ML-r2SCAN+rVV10 gives amorphous Ta$_{0.72}$B$_{0.16}$Ca$_{0.12}$O$_{2.16}$ (remark: a learned potential made the glass) a Young's modulus of elasticity of 82 GPa.

ML-r2SCAN+rVV10 gives amorphous Si65Ti35 at 1.514 g/cm³ (remark: a learned potential made the glass) a Young's modulus of elasticity of 87 GPa.

ML-r2SCAN+rVV10 predicts that amorphous Ge9Se49Te42 (remark: a learned potential made the glass) has a Young's modulus of elasticity of 16.4 GPa.

ML-r2SCAN+rVV10 gives amorphous Hf$_{0.72}$Ti$_{0.23}$Si$_{0.05}$O$_2$ (remark: a learned potential made the glass) a Young's modulus of elasticity of 140 GPa.

ML-r2SCAN+rVV10 predicts that amorphous Hf$_{0.38}$Ba$_{0.31}$Zr$_{0.23}$Lu$_{0.08}$O$_{1.65}$ (remark: a learned potential made the glass) has a Young's modulus of elasticity of 85 GPa.

ML-r2SCAN+rVV10 predicts that amorphous Sb$_{0.54}$Te$_{0.23}$Se$_{0.06}$S$_{0.17}$ (remark: a learned potential made the glass) has a Young's modulus of elasticity of 23.2 GPa.

ML-r2SCAN+rVV10 gives amorphous Ga$_{0.5}$As$_{0.27}$Te$_{0.23}$ (remark: a learned potential made the glass) a Young's modulus of elasticity of 50.5 GPa.

ML-r2SCAN+rVV10 gives amorphous Al$_{0.67}$Nb$_{0.33}$O$_{1.83}$ (remark: a learned potential made the glass) a Young's modulus of elasticity of 127 GPa.

ML-r2SCAN predicts that amorphous Zr$_{0.72}$W$_{0.21}$Y$_{0.07}$ (remark: a learned potential made the glass; the modulus is about 15% above a fully relaxed glass's) has a Young's modulus of elasticity of 71 GPa.

ML-r2SCAN+rVV10 predicts that amorphous Ga$_{0.46}$Si$_{0.29}$Zn$_{0.18}$Sn$_{0.07}$O$_{1.59}$ (remark: a learned potential made the glass) has a Young's modulus of elasticity of 91 GPa.

ML-r2SCAN+rVV10 predicts that amorphous Hf$_{0.48}$Ta$_{0.31}$Si$_{0.21}$O$_{2.16}$ (remark: a learned potential made the glass) has a Young's modulus of elasticity of 104 GPa.

ML-r2SCAN+rVV10 predicts that amorphous Al$_{0.86}$Zr$_{0.14}$O$_{1.57}$ (remark: a learned potential made the glass) has a Young's modulus of elasticity of 157 GPa.

ML-r2SCAN+rVV10 gives amorphous Co51Ti27Al14Cr8 oxide (remark: a learned potential made the glass) a Young's modulus of elasticity of 113 GPa.

ML-r2SCAN gives amorphous Zr$_{0.4}$Cu$_{0.32}$Si$_{0.28}$ (remark: a learned potential made the glass; the modulus is about 15% above a fully relaxed glass's) a Young's modulus of elasticity of 123 GPa.

ML-r2SCAN+rVV10 gives amorphous Hf$_{0.5}$Ti$_{0.35}$Si$_{0.09}$Ta$_{0.06}$O$_{2.03}$ (remark: a learned potential made the glass) a Young's modulus of elasticity of 127 GPa.

ML-r2SCAN+rVV10 predicts that amorphous silicon calcium oxynitride (Ca/(Si+Ca) = 0.3, N/(N+O) = 0.5) (remark: a learned potential made the glass) has a Young's modulus of elasticity of 122 GPa.